ML-r2SCAN+rVV10 predicts that Sn₀.₄₃Zn₀.₃₅Si₀.₂₂O₁.₆₅ glass (remark: a learned potential made the glass) has a material density of 5.3 g/cm3.
ML-r2SCAN+rVV10 predicts that As₉Ge₄₁Se₅₀ glass (remark: a learned potential made the glass) has a material density of 4.6 g/cm3.
ML-r2SCAN+rVV10 gives Ti₀.₅₃Bi₀.₃₉W₀.₀₈O₁.₈₈₅ glass (remark: a learned potential made the glass) a material density of 6.4 g/cm3.
ML-DFT (r2SCAN) predicts that glassy Ca₇₃Mg₁₁Zr₁₆ (remark: a learned potential made the glass) has a material density of 2.1 g/cm3.
ML-r2SCAN+rVV10 gives amorphous Ge12As5Se50Te33 (remark: a learned potential made the glass) a material density of 4.8 g/cm3.
ML-r2SCAN+rVV10 gives B₀.₇₄Te₀.₂₆O₁.₆₃ glass (remark: a learned potential made the glass) a material density of 3.3 g/cm3.
ML-r2SCAN+rVV10 predicts that As₃₇Ge₂₇Te₃₆ glass (remark: a learned potential made the glass) has a material density of 5.2 g/cm3.
ML-r2SCAN+rVV10 predicts that Ti₀.₆₃Zr₀.₃₇O₂ glass (remark: a learned potential made the glass) has a material density of 4.6 g/cm3.
ML-r2SCAN+rVV10 predicts that amorphous Sb35As11Se54 (remark: a learned potential made the glass) has a material density of 5.1 g/cm3.
ML-DFT (r2SCAN) predicts that amorphous Ca60Zr27Zn13 (remark: a learned potential made the glass) has a material density of 2.7 g/cm3.
ML-r2SCAN+rVV10 gives Hf₄₆In₅S₄₉ glass (remark: a learned potential made the glass) a material density of 9.4 g/cm3.
ML-r2SCAN+rVV10 gives Si₀.₆₄Hf₀.₂₇Zr₀.₀₉O₂ glass (remark: a learned potential made the glass) a material density of 4.2 g/cm3.